ML estimates (not first-principles results)

1. Ir4ZnAl3 in #166: ML-DFT-r2SCAN daylight transmission at 10 nm thickness 31.0 %
2. Mg8Hf2Au in #12: ML-DFT-r2SCAN daylight transmission at 10 nm thickness 19.6 %